Estimates, from a fitted model

Columns: ML-estimated band gap [electron volts]; ML-estimated relative permittivity; ML-estimated bulk modulus B [gigapascals]
Rb2P2PdSe6 1.68, 8.7, 15
LiEr2NaSe4 2.90, 13.9, 43
MgAl2Co2SiO8 3.77, 8.8, 160
Co3.9Cd0.1P2Br3 1.49, 9.2, 34
rubidium lanthanum antimonide Rb3La2Sb3 0.99, 14.2, 23
Al0.12Ga0.285Ge0.095In0.5P 1.90, 12.3, 76
TiCa2S3F2 1.47, 25.8, 61
ZnCd3S2Cl4 3.27, 9.1, 34
N3Sr10I3O13 3.27, 9.9, 56
InBa2SbO6 3.08, 17.6, 160
tungsten iodide WI3 1.42, 6.6, 16
GdY2O4Br 5.21, 13.2, 90
Nd8Sb2O15 3.48, 18.3, 110
Ba1.92Sr0.08Cu2HfS5 1.66, 18.7, 58
RbH3Cd 3.86, 10.1, 19
trigonal KSb3S2O12 (P-3m1) 4.27, 13.7, 33
monoclinic Li0.05K0.95ClO3 (P2_1/m) 8.05, 4.99, 18
lead manganese selenide Pb0.9Mn0.1Se 0.37, 171, 49
AsGeLi 0.88, 17.5, 41
NaB3Sb2Se10 1.86, 14.9, 21
mercury magnesium sulfide Hg0.93Mg0.07S 1.33, 21.2, 53
NaSiSe4Ga 3.02, 8.8, 25
GaEr4SbS9 2.17, 17.6, 69
AsPSe3 1.91, 13.2, 19